formula; symmetry; case; theory; remark; result
amorphous Si65Al22Mg9B4 oxide; -; -; ML-r²SCAN+rVV10; a learned potential made the glass; density 2.41 g/cm³
In17Ti6RuO36; P1; (02-1) surface; ML-r2SCAN; -; surface energy 0.93 J/m²
rhombohedral YZr₃Ru₄; No. 166; -; ML-r2SCAN; -; resistivity at 300 K 5.4 μΩ cm
Ti-terminated Ti₃AlC₂(0001)–NiAl(110) interface; -; -; ML-r²SCAN+rVV10; this method failed a lab check; work of separation 4.16 J/m²
rhombohedral KGe₂Se₃; No. 166; -; ML-HSE06; -; estimated band gap 0.91 eV
cubic iridium (Ir); No. 229; Al at infinite dilution; ML-r2SCAN; -; heat of solution from its element -1.78 eV
rhombohedral Ba₁₄La₉Y₇Pd₂S₄₀; No. 166; -; ML-r²SCAN and r²SCAN+rVV10; -; static dielectric constant 16.9
amorphous Mg24S76; -; -; ML-r²SCAN+rVV10; a learned potential made the glass; formation energy -0.63 eV/atom
monoclinic Al₂Ir₂Ga; No. 15; neutral V_Al, μ_Al at the Al-rich limit; ML-r2SCAN; -; formation energy 2.48 eV
triclinic Gd₂ScB₃O₉; No. 2; (010)-oriented surface; ML-r2SCAN; -; surface energy 0.90 J/m²
Ba2Si8Mo4O27; I-43d; -; ML-r²SCAN+U and HSE06; -; static dielectric constant 8.7
CdS₀.₁₂₅Te₀.₈₇₅/Hg₀.₅₆₂₅Mg₀.₄₃₇₅Te, coherently strained to (001)-oriented CdTe; -; -; ML-HSE06 + spin-orbit coupling; this method failed a lab check; electron barrier from the first layer into the second -0.13 eV